Surrogate-model predictions

Calculations on a substitutional chlorine impurity at the oxygen site complexed with interstitial potassium in anatase (titanium dioxide) with surrogate DFT-HSE06 (remark: shallow levels aren't counted) yield a (8+/4+) defect level above the top of the valence band of 0.68 eV. With ML-estimated DFT-HSE06, we obtain for a substitutional beryllium impurity at the silicon site complexed with interstitial potassium in 4H-silicon carbide (remark: shallow levels aren't counted) a (0/−) defect level above the top of the valence band of 0.61 eV. With ML-estimated DFT-HSE06, we obtain for a vacant oxygen site complexed with interstitial sodium in α-quartz silica (remark: shallow levels aren't counted) a (3+/+) defect level above the top of the valence band of 1.65 eV. With surrogate DFT-HSE06, we obtain for P on O's site next to interstitial Co in monoclinic HfO2 in P21/c (remark: shallow levels aren't counted) a (+/0) defect level above the top of the valence band of 3.2 eV.